Estimates for ideal, clean interfaces

[ML-r²SCAN+rVV10] Mo3Ga(110)/AlB2-type YSi2(11-20) interface: separation work = 3.94 J m⁻²
[ML-r²SCAN+rVV10] RbN3(112)/InGaAs2(001) [zincblende (100)] interface: separation work = 0.53 J m⁻²
[ML-r²SCAN+rVV10] Pd2B(110)/BiO2(111) interface (remark: this method failed a lab check: work of separation): separation work = 1.86 J m⁻²
[ML-r²SCAN+rVV10] Al3Sc(111)/Al-terminated Ti3AlC2(0001) stack (remark: this method has passed no lab check, and failed one on pairs that react): ideal work of separation (W_sep) = 2.39 J m⁻²
[ML-r²SCAN+rVV10] Ag(100)/Pt2B(10-10) interface: separation work = 2.44 J m⁻²
[ML-r²SCAN+rVV10] Pd(100)/TaRu(101) interface: separation work = 4.94 J m⁻²
[ML-r²SCAN+rVV10] Pm-3m TmMg(100) on Pbcn Rh2O3(100) (remark: this method failed a lab check: work of separation): separation work = 5.39 J m⁻²
[ML-r²SCAN+rVV10] Al3Sc(111) on ZnWO4(010) (wolframite structure) (remark: this method failed a lab check: a work of adhesion's change between two substrates): ideal work of separation (W_sep) = 1.28 J m⁻²